ML-r²SCAN gives Pd4ZnO9 (space group P2/c) (remark: without LO-TO splitting) a highest phonon wavenumber at q = 0 (without LO–TO splitting) of 684 cm^-1.

ML-r2SCAN+U predicts that Cs$_{4}$Ga$_{2}$O$_{5}$ (space group No. 14) (remark: without LO-TO splitting) has a highest phonon wavenumber at q = 0 (without LO–TO splitting) of 707 cm^-1.

ML-r²SCAN gives Ba$_{24}$Mn$_{7}$SbO$_{40}$ (space group No. 44) (remark: without LO-TO splitting) a highest phonon wavenumber at q = 0 (without LO–TO splitting) of 703 cm^-1.

ML-r²SCAN predicts that ZrAlCoGeO$_{7}$ (space group No. 2) (remark: without LO-TO splitting) has a highest phonon wavenumber at q = 0 (without LO–TO splitting) of 796 cm^-1.

ML-r²SCAN gives Sc$_{3}$P$_{2}$O$_{7}$ (space group No. 74) (remark: without LO-TO splitting) a highest phonon wavenumber at q = 0 (without LO–TO splitting) of 936 cm^-1.

ML-r2SCAN+U gives Ti$_{3}$SnO$_{8}$ (space group No. 6) (remark: without LO-TO splitting) a highest phonon wavenumber at q = 0 (without LO–TO splitting) of 818 cm^-1.

ML-r²SCAN gives Ac7Pt5Tl (space group P4/n) (remark: without LO-TO splitting) a highest phonon wavenumber at q = 0 (without LO–TO splitting) of 120 cm^-1.

ML-r²SCAN gives ordered Si$_{0.3}$Sn$_{0.7}$O$_{2}$ (space group No. 65) (remark: without LO-TO splitting) a highest phonon wavenumber at q = 0 (without LO–TO splitting) of 897 cm^-1.

ML-r²SCAN predicts that GaVO$_{4}$ (space group No. 63) (remark: without LO-TO splitting) has a highest phonon wavenumber at q = 0 (without LO–TO splitting) of 968 cm^-1.

ML-HSE06 predicts that CaLiTiGeO$_{6}$ (space group No. 146) (remark: without LO-TO splitting) has a highest phonon wavenumber at q = 0 (without LO–TO splitting) of 798 cm^-1.

ML-r2SCAN+rVV10 predicts that Cu6GeWS8 (space group P63mc) (remark: without LO-TO splitting) has a highest phonon wavenumber at q = 0 (without LO–TO splitting) of 456 cm^-1.

ML-r²SCAN predicts that InP3N6 (space group Pnnm) (remark: without LO-TO splitting) has a highest phonon wavenumber at q = 0 (without LO–TO splitting) of 1323 cm^-1.